Estimates for ideal, clean interfaces

nickel monoboride (010)/trimolybdenum silicide (110); ML-r2SCAN+rVV10; work of separation: 3.93 J m⁻²
rhombohedral alumina(11-23)/silicon(110); ML-r2SCAN+rVV10; work of separation: 1.21 J m⁻²
palladium(110)/Bi2Al4O9(001); ML-r2SCAN+rVV10 (remark: this method failed a lab check: work of separation); work of separation: 0.96 J m⁻²
P-1 Nb2Se9(010) on Fm-3m MgO(100); ML-r2SCAN+rVV10; work of separation: 0.37 J m⁻²
copper germanium sulfide (010)/manganese sulfide (100); ML-r2SCAN+rVV10; work of separation: 0.75 J m⁻²
P-3m1 Co2AlSi2(01-11) on Fm-3m MgS(100); ML-r2SCAN+rVV10 (remark: this method failed a lab check: work of separation); work of separation: 0.59 J m⁻²
HfRu(110)/Nb5Se4(110); ML-r2SCAN+rVV10; work of separation: 2.25 J m⁻²
Ca4Sb2O(001)/lead selenide (110); ML-r2SCAN+rVV10; work of separation: 0.58 J m⁻²